BaAgHgBTe4 [Cm, No. 8] was studied in ML-DFT (r2SCAN), where its maximum longitudinal piezoelectric strain coefficient equals 23.3 pC/N.

Eu15GdO24 [C2] was studied in ML-r²SCAN and HSE06, where its maximum longitudinal piezoelectric strain coefficient equals 0.5 pC/N.

Within ML-DFT (r2SCAN), Sr4LaTi2BiO11 [P1] is found to have a maximum longitudinal piezoelectric strain coefficient of 16.3 pC/N.

BAl4Sb5 [Imm2, No. 44] was studied in ML-r²SCAN+rVV10 and r²SCAN, where its maximum longitudinal piezoelectric strain coefficient equals 1.8 pC/N.

SiAt [Cmc21, No. 36] was studied in ML-r²SCAN+rVV10 and r²SCAN, where its maximum longitudinal piezoelectric strain coefficient equals 6.4 pC/N.

Within ML-DFT (r2SCAN), ScNb3(AsO4)6 [R3, No. 146] is found to have a maximum longitudinal piezoelectric strain coefficient of 2.6 pC/N.

Gd3WO6(BO3) [P63, No. 173] was studied in ML-r²SCAN and HSE06, where its maximum longitudinal piezoelectric strain coefficient equals 4.9 pC/N.

SrCa2F6 [P-6, No. 174] was studied in ML-r²SCAN+rVV10 and HSE06, where its maximum longitudinal piezoelectric strain coefficient equals 6.1 pC/N.